compound, space group, functional, estimated electronic band gap [eV]
KMgSI5, P4mm, ML-HSE06 hybrid DFT, 1.95
TlNaHfTe3, C2/c, ML-DD-RSH-CAM with spin-orbit coupling, 1.05
magnesium thiogallate (MgGa2S4), I-42m, ML-HSE06 hybrid DFT, 3.22
hexalithium uranate (Li6UO6), R-3m, ML-HSE06 hybrid DFT, 4.12
NaBaZnInO4, I-4, ML-HSE06 hybrid DFT, 3.09
Ta3SCl3Br4, P3m1, ML-DD-r²SCANH with spin-orbit coupling, 1.99
Bi2SiTeO8, P-1, ML-HSE06 hybrid DFT, 4.10
Ba2CaMgO4, Fmm2, ML-HSE06 hybrid DFT, 4.06
PbTi2O6, P-31m, ML-HSE06 hybrid DFT, 2.42
Sr5Bi2OSe, P4/mmm, ML-HSE06 hybrid DFT, 1.26
C22H24N4O10, Ibca, ML-HSE06 hybrid DFT, 3.63
Hf4Cu2Ge3As9, Pm, ML-HSE06 hybrid DFT, 0.00